According to ML-r2SCAN+rVV10, HfZnP (Pm) has a universal anisotropy index (5G_V/GR + KV/KR − 6) of 0.60.
According to ML-DFT (r2SCAN), Sc4Zr3NiLa2 (P-4m2) has an interband ε2 at 1.25 eV of 35.3.
At the ML-r2SCAN shifted to the HSE06 gap level, Cd2CuBS4 (I-4) shows a predicted optical absorption onset relative to Eg of 0.115 eV.
At the ML-DFT (r2SCAN) level, Co3Er2B6 (Cmmm) (remark: 4f moments left out) shows a degree of transport spin polarisation of 14 %.